# Properties predicted by machine learning for materials that may not exist

formula, symmetry, functional, remark, result
1L PtTe2 supported on VTe2, -, ML-r²SCAN+rVV10 with HSE06 band edges, this method failed a lab check, electron barrier 0.75 eV
R-3m PdCoO2(0001) on P4mm BaTiO3(210), -, ML-r²SCAN+rVV10 with HSE06 band edges, this method failed a lab check, electron barrier 0.52 eV
In2SiSnSr, P3m1, ML-HSE06, -, estimated band gap 0.00 eV
C2O5Ra, C2/c, ML-HSE06, -, static dielectric constant 6.36